Machine-learning estimates, not calculations

Crystal; Space group; Case; Method; Remark; Result
ceria (CeO2); -; complex of one Sr atom in place of a host Ce atom and Ta substituting for Ce at nearest-neighbour separation; ML-estimated HSE06; -; energy gain upon Sr_Ce(-2) + Ta_Ce(0) → Sr_Ce–Ta_Ce(-2) 0.33 eV
monoclinic ZrO2; P21/c; S substituting for O in the first coordination shell of the Cu interstitial; ML-estimated HSE06; -; Fermi-level-dependent binding energy at the host's own trapped hole's level -2.13 eV
wurtzite GaN; -; single H interstitial as a nearest neighbour of substitutional Br on the N site; ML-estimated HSE06; -; fixed-charge binding energy for Br_N(+2) + H_i(+1) → Br_N–H_i(+3) -0.85 eV
α-BeO; -; complex of hafnium substituting for beryllium and a H_i interstitial; ML-estimated HSE06; shallow levels aren't counted; -1/-3 level relative to the VBM 9.24 eV
zinc-blende ZnSe; -; Ba at a site normally held by Zn adjacent to interstitial Ni; estimated HSE06; -; binding energy of the pair in charge state +2 0.17 eV
bulk hexagonal BN; -; C on the B site next to a F_i interstitial; ML-predicted HSE06; -; reaction energy gain for C_B(0) + F_i(-1) → C_B–F_i(-1) 0.31 eV
monoclinic HfO2; -; Fe interstitial beside Be replacing a Hf atom; ML-estimated HSE06; shallow levels aren't counted; (+1/0) level measured from the valence band maximum 2.48 eV
4H-SiC; P63mc; Ta_Si substitutional defect next to As at a site normally held by C; ML-HSE06; shallow levels aren't counted; transition level above valence band (+2/+1) 1.65 eV